ML estimates for possibly hypothetical materials (not simulated directly).

an ML model of a learned potential run on a-Ga13Sb14S73 finished: volumetric mass density = 3.19 g/cm3
an ML model of a learned potential run on a-Ge11As19Sb27Te29Se14 finished: volumetric mass density = 5.46 g/cm3
an ML model of a learned potential run on a-Si16As22Sb17Te38S7 finished: volumetric mass density = 4.78 g/cm3
an ML model of a learned potential run on a-(SrO)0.58(SiO2)0.26(TiO2)0.16 finished: volumetric mass density = 3.96 g/cm3
an ML model of a learned potential run on a-(SiO2)0.561(Al2O3)0.281(Ta2O5)0.158 finished: volumetric mass density = 3.60 g/cm3
an ML model of a learned potential run on amorphous Ge21Ga13Se49Te17 finished: volumetric mass density = 4.62 g/cm3
an ML model of a learned potential run on amorphous As56Sc35Ta9 oxynitride with 37% N finished: volumetric mass density = 4.66 g/cm3
an ML model of a learned potential run on a-Si0.47Y0.29Sr0.24O0.947N0.446 finished: volumetric mass density = 3.97 g/cm3